Formula & Space group & Functional & Heat of formation [eV per atom] \\
\hline
LuSc$_7$Ga$_{16}$N$_{24}$ & P2$_1$ & ML-DFT (r2SCAN) & -1.0 \\
LiY$_2$SbO$_6$ & P2$_1$/c & ML-DFT (r2SCAN) & -2.9 \\
CsRb$_7$Sr$_4$Sn$_4$Te$_{16}$ & I$\bar{4}$2m & ML-DFT (r2SCAN) & -1.1 \\
Cs₄US₅ & I4 & ML-r²SCAN+rVV10 & -1.5 \\